Surrogate-model predictions (not calculations).

Calculations on amorphous Se0.76Ge0.15Si0.09 with an ML model of a learned potential yield a mass per unit volume of 3.69 g/cm3.
With ML-r²SCAN with HSE06's shift, we obtain for amorphous Hf0.61Nb0.33Te0.06O2.17 (remark: a learned potential made the glass; this method failed a lab check) an estimated optical gap E_opt from Tauc extrapolation of 4.24 eV.
Calculations on the (001) facet of inverse spinel Al2MgO4 [P4122, tetragonal] (from the bulk band edges) with ML-DFT (r2SCAN) yield an ionization energy of 7.04 eV.
With ML-r²SCAN+rVV10, we obtain for the ZrC(100)/Ga2S3(010) interface (remark: this method failed a lab check) an interfacial work of separation of 0.84 J/m^2.
With ML-DFT (r2SCAN), we obtain for CaGd3Hg9BPd3 [Pm-3m] an electrical resistivity at 300 K of 51 μΩ cm.
With ML-DFT (r2SCAN), we obtain for GaAl12 [R-3] a ΔH_f of 0.07 eV per atom.
Calculations on amorphous Se0.32Te0.27Ge0.24S0.17 with ML-r²SCAN with HSE06's shift (remark: a learned potential made the glass; this method failed a lab check) yield an estimated optical gap E_opt from Tauc extrapolation of 1.18 eV.
With ML-DFT (r2SCAN), we obtain for the (112) facet of CoErGe [P-4m2, tetragonal] a vacuum work function of 3.80 eV.
Calculations on a neutral Vac_U center in UHO [F-43m, cubic] (U-rich) with ML-DFT (r2SCAN) yield a formation energy of 2.59 eV.
With ML-r²SCAN with HSE06's shift, we obtain for amorphous As0.33Mg0.29K0.23Sb0.15 (remark: a learned potential made the glass; this method failed a lab check) an estimated optical gap E_opt from Tauc extrapolation of 1.46 eV.
With ML-DFT (r2SCAN), we obtain for Sb on AlN(000-1) an interfacial energy σ of 1.94 J/m^2.
Calculations on amorphous Sn96P4 oxide with ML-DFT (r2SCAN) (remark: a learned potential made the glass) yield a static dielectric constant ε_0 of 14.4.